Estimates for ideal, clean interfaces

Within ML-estimated r2SCAN+rVV10, tetragonal Pd$_4$Se (001) on cubic YH$_2$ (110) is found to have a work of separation (WoS) of 3.19 J/m^2. Within ML-estimated r2SCAN+rVV10, orthorhombic BaZnOS (010) on orthorhombic Sr$_3$As$_4$ (110) is found to have a work of separation (WoS) of 0.58 J/m^2. Within ML-estimated r2SCAN+rVV10, cubic Ag (111) on orthorhombic Cu$_3$Al (021) is found to have a work of separation (WoS) of 2.46 J/m^2. Within ML-estimated r2SCAN+rVV10, Pm-3m Ti3InN(100) on Im-3m Mo(110) is found to have a work of separation (WoS) of 4.24 J/m^2.